Estimates, from a fitted model

# ML-estimated volume per atom [Å^3]; ML-estimated formation energy [eV/atom]
Ce₀.₇Th₀.₃Mg₂ | 27.3, -0.11
Gd0.8U0.2 | 31.5, -0.04
Sn₆Fe₆U | 17.37, -0.11
U₃CaRb₄O₁₂ | 16.64, -3.05
UIn2Cl6 | 28.8, -1.63
TlCuUS3 | 23.2, -1.14
Al2UNi5 | 13.44, -0.48
CrThS₃ | 20.3, -1.69
Bi₄I₂UO₁₀ | 17.87, -1.61
AmSBr | 26.1, -2.13
ThRu2C2 | 13.88, -0.40
UNaS₂O₈ | 13.43, -2.17
Rb₆U₆.₉₉W₅Se₀.₀₁O₃₉ | 17.46, -2.79
ULiSe₂ | 22.7, -1.59
Na2U0.97Np0.03F8 | 14.49, -3.28
PuO (space group Fm-3m) | 15.12, -3.01
Mg₆Th₉P₁₆ | 23.0, -1.35
Ac₂Se₃ | 30.0, -2.32
ThPr₃Cl₃ | 28.7, -1.67
ThO₂Cl₂ | 21.1, -2.78
UBr₅O₄ | 26.2, -1.39
KTh₂V₃O₁₂ | 15.14, -3.03
Au₂Ga₂Np | 19.67, -0.48
U₂Dy | 24.6, -0.01
USbAu | 24.1, -0.55
CaU₃Rb₂O₁₁ | 16.15, -3.15
Th2Ru2C3 (space group Pnnm) | 15.58, -0.48
KSb6U | 30.6, -0.37